Machine-learning estimates, not calculations

Calculations on a Te-on-O substitution complexed with a Hf-on-In substitution in bixbyite In2O3 [Ia-3] with estimated DFT-HSE06 yield a binding energy (positive if they attract) (between neutral defects) of 0 eV.

With ML-DFT-HSE06, we obtain for Al on Si's site next to Ti on Si's site in diamond cubic Si [Fd-3m] a binding energy (positive if they attract) (Fermi level at the conduction band's bottom) of 0.03 eV.

Calculations on a Sb-on-Si substitution complexed with a Be-on-Si substitution in 4H-SiC [P63mc] with ML-estimated DFT-HSE06 yield a binding energy (positive if they attract) (Be_Si(-2) + Sb_Si(+1) → Be_Si–Sb_Si(-1)) of 1.03 eV.

Calculations on Ca on Hf's site next to interstitial Na in monoclinic HfO2 [P21/c] with surrogate DFT-HSE06 yield a binding energy (positive if they attract) (Ca_Hf(0) + Na_i(+1) → Ca_Hf–Na_i(+1)) of 0.25 eV.

Calculations on an interstitial Na atom complexed with a Nb-on-Zr substitution in monoclinic ZrO2 with ML-estimated DFT-HSE06 yield a binding energy (positive if they attract) (Nb_Zr(-1) + Na_i(+1) → Nb_Zr–Na_i(0)) of 0.47 eV.

With estimated DFT-HSE06, we obtain for an O self-interstitial complexed with a B-on-Si substitution in low quartz (SiO2) a binding energy (positive if they attract) (B_Si(0) + O_i(0) → B_Si–O_i(0)) of 1.99 eV.

With ML-estimated DFT-HSE06, we obtain for a Ge self-interstitial complexed with a substitutional Te atom in diamond-cubic Ge [Fd-3m] a binding energy (positive if they attract) (Te_Ge(+2) + Ge_i(0) + e⁻ → Te_Ge–Ge_i(+1)) of 0.47 eV.

With surrogate DFT-HSE06, we obtain for an interstitial C atom complexed with a Sn-on-Ga substitution in β-Ga2O3 a binding energy (positive if they attract) (Sn_Ga(+1) + C_i(+2) → Sn_Ga–C_i(+3)) of -0.79 eV.